amorphous silicon strontium oxynitride (Si0.54Sr0.46O0.802N0.492) by ML-HSE06 (remark: a learned potential made the glass) => estimated gap with tail states 3.72 eV
CaGeSiO5 in C2/c by ML-r2SCAN => static permittivity 11.6
TaS2/α-In2Se3 monolayer (octahedral In down) contact by ML-r2SCAN+rVV10 with HSE06 band edges (remark: this method failed a lab check) => electron barrier 0.65 eV
Ga3 Ge3 I1 Li4 O12 in P-43n, neutral missing lithium atom (VLi), Li-rich by ML-r2SCAN => defect formation energy 5.42 eV